ML-r2SCAN meta-GGA predicts that rhombohedral Cs2Ti(IO3)6 (space group No. 148) has an estimated minimum direct band gap with spin-orbit coupling of 3.15 eV.
ML-r2SCAN+rVV10 predicts that monoclinic Th5Tl5S10Cl3F2 (space group No. 11) has an estimated minimum direct band gap with spin-orbit coupling of 2.21 eV.
ML-HSE06 hybrid DFT gives rhombohedral Ba10Zr6Sn6Ge2O37 (space group No. 160) an estimated minimum direct band gap with spin-orbit coupling of 4.03 eV.
ML-HSE06 hybrid DFT predicts that tetragonal V2OsPdSb2 (space group No. 122) has an estimated minimum direct band gap with spin-orbit coupling of 1.19 eV.
ML-r2SCAN+rVV10 gives KRbSn2As2 (space group P3m1) an estimated minimum direct band gap with spin-orbit coupling of 0.58 eV.
ML-HSE06 hybrid DFT gives monoclinic LiPaCl6 (space group No. 12) an estimated minimum direct band gap with spin-orbit coupling of 3.94 eV.
ML-r2SCAN+rVV10 predicts that monoclinic RbTaOBr4 (space group No. 5) has an estimated minimum direct band gap with spin-orbit coupling of 2.47 eV.
ML-GW (G₀W₀@r2SCAN) predicts that MgSiN2 (space group P21/c) has an estimated minimum direct band gap with spin-orbit coupling of 6.09 eV.
ML-r2SCAN meta-GGA predicts that monoclinic Rb8Ta6O19 (space group No. 15) has an estimated minimum direct band gap with spin-orbit coupling of 4.16 eV.
ML-HSE06 hybrid DFT predicts that Al4SnS7 (space group Pc) has an estimated minimum direct band gap with spin-orbit coupling of 3.91 eV.
ML-HSE06 hybrid DFT gives Ba6Sb2PN (space group P21/c) an estimated minimum direct band gap with spin-orbit coupling of 1.37 eV.
ML-r2SCAN+rVV10 gives triclinic C2H13NO12Ba2U (space group No. 2) an estimated minimum direct band gap with spin-orbit coupling of 2.51 eV.
ML-HSE06 hybrid DFT gives CaSnO3 (space group Pnma) an estimated minimum direct band gap with spin-orbit coupling of 4.29 eV.
ML-GW (G₀W₀@r2SCAN) gives monoclinic Rb3La3Si3Se8S4 (space group No. 14) an estimated minimum direct band gap with spin-orbit coupling of 3.97 eV.
ML-GW (G₀W₀@r2SCAN) gives cubic Ce2Si (space group No. 225) an estimated minimum direct band gap with spin-orbit coupling of 0.74 eV.
ML-r2SCAN meta-GGA gives tetragonal Ba2Rb3NO6 (space group No. 82) an estimated minimum direct band gap with spin-orbit coupling of 2.06 eV.
ML-HSE06 hybrid DFT predicts that triclinic SbCl2F5 (space group No. 2) has an estimated minimum direct band gap with spin-orbit coupling of 3.25 eV.
ML-HSE06 hybrid DFT gives tetragonal MgGa2GeTe4S2 (space group No. 82) an estimated minimum direct band gap with spin-orbit coupling of 1.83 eV.
ML-GW (G₀W₀@r2SCAN) predicts that monoclinic CsUO3F (space group No. 11) has an estimated minimum direct band gap with spin-orbit coupling of 4.25 eV.
ML-r2SCAN+rVV10 predicts that orthorhombic Cs2RhAuSe2S2 (space group No. 70) has an estimated minimum direct band gap with spin-orbit coupling of 1.03 eV.
ML-r2SCAN+rVV10 predicts that SrN2I2 (space group C2/m) has an estimated minimum direct band gap with spin-orbit coupling of 4.69 eV.
ML-r2SCAN meta-GGA gives rhombohedral Tl2TiTe3O12 (space group No. 166) an estimated minimum direct band gap with spin-orbit coupling of 2.82 eV.
ML-r2SCAN+rVV10 gives monoclinic Fr2TlInF6 (space group No. 14) an estimated minimum direct band gap with spin-orbit coupling of 4.61 eV.
ML-r2SCAN meta-GGA gives orthorhombic Ca2ZnMoN4 (space group No. 31) an estimated minimum direct band gap with spin-orbit coupling of 2.53 eV.